{"formula": "monoclinic Ba3CCo2O9", "sg": "Cm, monoclinic", "xc": "ML-r²SCAN+U and HSE06", "electronic permittivity": 4.38}
{"formula": "triclinic AlCuS5Zn3", "sg": "P1, triclinic", "xc": "ML-hybrid DFT (HSE06)", "electronic permittivity": 5.30}
{"formula": "monoclinic Cu2Na2Se4Th", "sg": "C2/m, monoclinic", "xc": "ML-r²SCAN and PBEsol+U", "electronic permittivity": 7.45}
{"formula": "Mn2Ga4PRuS9", "sg": "Pca21", "xc": "ML-HSE06, on the structure from r²SCAN+rVV10", "electronic permittivity in HSE06": 6.61}
{"formula": "triclinic Ca5Cu2Ir2O12", "sg": "P1, triclinic", "xc": "ML-DFT (r2SCAN)", "electronic permittivity": 7.84}
{"formula": "monoclinic Al4InScSe8", "sg": "C2, monoclinic", "xc": "ML-DFT (r2SCAN)", "electronic permittivity": 6.11}
{"formula": "Cs3CdVSe5", "sg": "C2/m", "xc": "ML-HSE06, on the structure from r²SCAN", "electronic permittivity in HSE06": 4.17}
{"formula": "tetragonal LiNaNb6O16", "sg": "P4mm, tetragonal", "xc": "ML-DFT (r2SCAN)", "electronic permittivity by r2SCAN": 5.26}
{"formula": "triclinic As2F5SbSr2Zn2", "sg": "P1, triclinic", "xc": "ML-hybrid DFT (HSE06)", "electronic permittivity": 5.50}
{"formula": "monoclinic F7PaRb2", "sg": "C2/c, monoclinic", "xc": "ML-DFT (r2SCAN)", "electronic permittivity": 2.42}
{"formula": "rhombohedral MgSe2Zn", "sg": "R3m, rhombohedral", "xc": "ML-r²SCAN and r²SCAN+rVV10", "electronic permittivity": 5.25}
{"formula": "tetragonal O4TbV", "sg": "I4_1/amd, tetragonal", "xc": "ML-hybrid DFT (HSE06)", "electronic permittivity": 3.77}
{"formula": "rhombohedral Li3O3Rh", "sg": "R-3, rhombohedral", "xc": "ML-hybrid DFT (HSE06)", "electronic permittivity": 4.20}
{"formula": "rhombohedral MoOSe", "sg": "R3m, rhombohedral", "xc": "ML-r²SCAN and r²SCAN+rVV10", "electronic permittivity": 11.2}
{"formula": "triclinic C17H14O4", "sg": "P-1, triclinic", "xc": "ML-DFT (r2SCAN)", "electronic permittivity by r2SCAN": 3.03}
{"formula": "rhombohedral B6CaO12Sr2", "sg": "R-3, rhombohedral", "xc": "ML-hybrid DFT (HSE06)", "electronic permittivity": 2.57}
{"formula": "tetragonal AsNbO5", "sg": "P4/n, tetragonal", "xc": "ML-r²SCANh", "electronic permittivity": 3.87}
{"formula": "cubic BF4Ga", "sg": "P2_13, cubic", "xc": "ML-hybrid DFT (HSE06)", "electronic permittivity": 2.24}
{"formula": "K2ZrP2S7", "sg": "C2/m", "xc": "ML-r²SCAN and r²SCAN+rVV10", "electronic permittivity": 4.45}
{"formula": "MnTiPoO6", "sg": "C2/c", "xc": "ML-hybrid DFT (HSE06)", "electronic permittivity": 6.88}
{"formula": "Y2VPO8", "sg": "Ama2", "xc": "ML-hybrid DFT (HSE06)", "electronic permittivity": 3.43}
{"formula": "monoclinic MgO4PtZn", "sg": "C2/c, monoclinic", "xc": "ML-DFT (r2SCAN)", "electronic permittivity": 4.95}
{"formula": "monoclinic Ag2FeO6Ti2", "sg": "P2_1/c, monoclinic", "xc": "ML-hybrid DFT (HSE06)", "electronic permittivity": 5.52}
{"formula": "tetragonal GaPo2Rb", "sg": "I4/mcm, tetragonal", "xc": "ML-hybrid DFT (HSE06)", "electronic permittivity": 7.57}
{"formula": "monoclinic Bi2S2Sr2Te3", "sg": "C2/m, monoclinic", "xc": "ML-hybrid DFT (HSE06)", "electronic permittivity": 10.3}
{"formula": "monoclinic BaSe2", "sg": "C2/c, monoclinic", "xc": "ML-r²SCAN and r²SCAN+rVV10", "electronic permittivity": 6.43}
{"formula": "PbBrF", "sg": "P4/nmm", "xc": "ML-hybrid DFT (HSE06)", "electronic permittivity": 4.67}
{"formula": "NbFeSb", "sg": "F-43m", "xc": "ML-DFT (r2SCAN)", "electronic permittivity": 22.8}
{"formula": "Ba2CaP2", "sg": "Ibam", "xc": "ML-HSE06+D3", "electronic permittivity": 6.88}
{"formula": "triclinic Co3N5Sr3", "sg": "P-1, triclinic", "xc": "ML-hybrid DFT (HSE06)", "electronic permittivity": 8.1}
{"formula": "orthorhombic Ba3O9Tb4", "sg": "Cmc2_1, orthorhombic", "xc": "ML-DFT (r2SCAN)", "electronic permittivity": 3.94}
{"formula": "triclinic Hf7Mg32N32Zr", "sg": "P-1, triclinic", "xc": "ML-DFT (r2SCAN)", "electronic permittivity": 5.83}